Estimates, from a fitted model

<!-- Bi1 Br1 O5 Sr1 ML-estimated volume per atom: 17.09 Å³/atom -->
<!-- LiH2Ge4N3O ML-estimated volume per atom: 13.89 Å³/atom -->
<!-- O7 Pt2 Y2 ML-estimated volume per atom: 11.74 Å³/atom -->
<!-- Mg1 Pt2 ML-estimated volume per atom: 15.54 Å³/atom -->
<!-- As11 Be18 Pr8 ML-estimated volume per atom: 16.65 Å³/atom -->
<!-- C4H8SeO2F4 ML-estimated volume per atom: 9.52 Å³/atom -->